Properties predicted by machine learning for known or invented materials (not simulated directly):

compound, space group, system, theory, remark, result
a-SiO2-Al2O3-Ta2O5-TiO2 (molar ratio 55.9:14.3:9.9:19.9), -, -, ML-r2SCAN meta-GGA, a learned potential made the glass, per-atom formation energy -2.98 eV atom⁻¹
Ho2Zr3SeO11, C2/c, -, ML-r2SCAN+D4, -, bulk modulus B0 151 GPa
amorphous Si56P44 oxynitride with 50% N, -, -, ML-r2SCAN with HSE06's shift, a learned potential made the glass; this method failed a lab check, predicted optical band gap (Tauc) 5.21 eV
TaAl3 on an AlGaN2(0001) substrate, -, -, ML-r2SCAN with HSE06 band edges, this method failed a lab check, electron barrier height 1.60 eV
CoIr24Y14, "P63/m, No. 176", (12-31) facet, ML-DFT (PBEsol), -, E_vac − EF 3.76 eV
amorphous B83P10Zr7, -, -, ML-r2SCAN meta-GGA, a learned potential made the glass; the modulus is about 15% above a fully relaxed glass's, Young modulus 210 GPa
O4Sr5, "Cmcm, No. 63", -, ML-r2SCAN meta-GGA, -, rigidity modulus 39.1 GPa
CaO6SnW, "P3221, No. 154", "neutral O vacancy, O-rich chemical potentials", ML-r2SCAN meta-GGA, -, defect formation enthalpy ΔHf 3.90 eV
Ag4CaGa2, "Cmmm, No. 65", (150) facet, ML-r2SCAN meta-GGA, -, E_vac − EF 3.94 eV
AsMg2NaS4Y2, "C2/m, No. 12", -, ML-r2SCAN meta-GGA, -, "isotopically pure average lattice thermal conductivity at 300 K (r2SCAN, BTE) 3.9 W/(m·K)"
GdBiSn, P-62m, -, ML-r2SCAN meta-GGA, -, bulk modulus B0 56 GPa
InO6Rh2Y, "Pmc21, No. 26", -, ML-GW (G₀W₀@r2SCAN), -, predicted Eg 1.88 eV